Estimates for ideal, clean interfaces

{"compound": "Pm-3m NiAl(110) on I-42m Cu2CdSnS4(001)", "method": "estimated r2SCAN+rVV10", "remark": "this method failed a lab check: work of separation", "work of separation [J/m²]": 1}
{"compound": "Fm-3m Co2FeAl (111) on top of P6_3/mcm Hf5Si3 (0001)", "method": "estimated r2SCAN+rVV10", "work of separation [J/m²]": 4.3}
{"compound": "C2/m CuAl(10-1) on P42/mmc PtS(110)", "method": "estimated r2SCAN+rVV10", "remark": "this method failed a lab check: work of separation", "work of separation [J/m²]": 2.8}
{"compound": "Fm-3m GeTe (110) on top of Fd-3m Lu2Sn2O7 (110)", "method": "estimated r2SCAN+rVV10", "work of separation [J/m²]": 0.7}
{"compound": "P-3m1 SiTe2 (0001) on top of C2/m Nb2Se (100)", "method": "estimated r2SCAN+rVV10", "work of separation [J/m²]": 1.4}
{"compound": "F-43m CdSe (110) on top of C2/m HgCdO2 (11-1)", "method": "estimated r2SCAN+rVV10", "work of separation [J/m²]": 0.6}
{"compound": "I4_1/a SrWO4 (112) on top of Immm Li2PdO2 (001)", "method": "estimated r2SCAN+rVV10", "work of separation [J/m²]": 0.7}
{"compound": "Pm-3m TmIn3(111) on R-3m CdCl2(0001)", "method": "estimated r2SCAN+rVV10", "remark": "this method failed a lab check: work of separation", "work of separation [J/m²]": 0.4}
{"compound": "C2/m TaAs2 (10-1) on top of I4_1/a BaAu2O4 (112)", "method": "estimated r2SCAN+rVV10", "remark": "this method failed a lab check: work of separation", "work of separation [J/m²]": 2.7}
{"compound": "I4/mmm Mn2Au (001) on top of Pm-3m MgAg (111)", "method": "estimated r2SCAN+rVV10", "work of separation [J/m²]": 2.3}
{"compound": "I4_1/amd YSi2 (001) on top of Pnma PdGe (011)", "method": "estimated r2SCAN+rVV10", "work of separation [J/m²]": 1.8}
{"compound": "Pm-3m NdZn(110) on R-3m NaRhO2(10-14)", "method": "estimated r2SCAN+rVV10", "remark": "this method failed a lab check: work of separation", "work of separation [J/m²]": 2.6}
{"compound": "P6_3/mmc Ho (10-11) on top of Pnma Cr3C2 (001)", "method": "estimated r2SCAN+rVV10", "work of separation [J/m²]": 3.7}
{"compound": "Fm-3m TbAs (100) on top of P2_1/m ZrTe3 (001)", "method": "estimated r2SCAN+rVV10", "work of separation [J/m²]": 0.6}
{"compound": "Os (0001)–B-ended ScB2 (11−21) interface", "method": "estimated r2SCAN+rVV10", "remark": "this method has passed no lab check, and failed one on pairs that react", "work of separation [J/m²]": 4.9}
{"compound": "P6_3/mmc La (0001) on top of Pm-3m HfRu (100)", "method": "estimated r2SCAN+rVV10", "work of separation [J/m²]": 4.2}